# Values estimated by a neural network for materials that may not exist

- Al11Y3 in P4, No. 75: ML-r2SCAN longitudinal speed of sound 6.40 km/s
- Ca10Si6F in I-42m, No. 121: ML-r2SCAN maximum plasma energy ħω_p 1.13 eV
- Pd9Ni3Dy in R32, No. 155: ML-r2SCAN resistivity × MFP, worst axis 19.7 ×10⁻¹⁶ Ω m²
- LuInF6 in R-3: ML-r2SCAN+U maximum longitudinal phonon frequency at the Gamma point 604 cm⁻¹
- CdCaTe2 in Cm, No. 8: ML-r2SCAN+rVV10 and r2SCAN largest squared thickness coupling factor 2.53 %
- Hf3In3Ge2Pt24 in P4/mmm, No. 123: ML-r2SCAN estimated band gap with SOC 0.00 eV
- Zn2Rh in P2_13, No. 198: ML-r2SCAN reflectance at 650 nm 56.0 %
- PbMn3Ti4 in R-3m, No. 166: ML-r2SCAN interband ε2 at 3 eV 17.5
- NH4Ru(HCO2)Cl2 in C2/c, No. 15: ML-r2SCAN+U+rVV10 energy offset ΔE to the next same-spin valence band 0.003 eV
- Au5PdInSc2Mg in R3m, No. 160: ML-r2SCAN interband ε2 at 1.25 eV 20.2
- PtPd10La8Sr2 in Pm-3m, No. 221: ML-r2SCAN N(EF) 0.533 per eV per atom
- CdMgSe2 in Pmn2_1, No. 31, 300 K: ML-r2SCAN+rVV10 κ_lat (c axis) 5.1 W/(m·K)
- HfSc3C2I2 in I41/amd: ML-optB86b-vdW magnetic moment 0.000 μB/atom
- GaZrHfO in R3m, No. 160: ML-r2SCAN+rVV10 interband ε2 at 3 eV 13.8
- FeLi2F4 in Pmmm, No. 47: ML-r2SCAN+U FM stabilisation energy against the most favourable competing order -9 meV per magnetic atom
- Li3AsO4 in P-43n, No. 218: ML-r2SCAN shifted to the HSE06 gap limiting efficiency of a 0.5-micrometre-thick solar cell based on the direct absorption spectrum 0.0 %
- NbPaLi2H6F6 in R-3, No. 148: ML-r2SCAN shifted to the HSE06 gap limiting efficiency of a 0.5-micrometre-thick solar cell based on the direct absorption spectrum 0.8 %
- SrLaClSe3 in Cmcm: ML-r2SCAN+rVV10 shifted to the HSE06 gap estimated E_onset − Eg 0.736 eV
- Ag9Cu11 in Cm, No. 8: ML-r2SCAN λ_dip (reflectance) 468 nm
- Au7GaIn2Sb2 in I4/mmm: ML-r2SCAN plasmonic figure of merit −ε′/ε″ at 633 nm 1.08
- Bi2CeTl3Se6 in C2/m, No. 12: ML-HSE06 estimated minimum vertical gap between the valence and conduction bands 1.44 eV
- ZnRb2Si2O6 in C222_1, No. 20: ML-r2SCAN shifted to the HSE06 gap direct absorption coefficient at 589 nm 0.0 per μm
- GaAl3Ca2Se6S2 in Cm, No. 8: ML-HSE06 estimated SOC-corrected minimum direct gap 3.26 eV
- Sn3IrY in I4mm, No. 107: ML-r2SCAN abs. cross section per particle volume (small sphere in water, 700–1350 nm) 3.65 μm²/μm³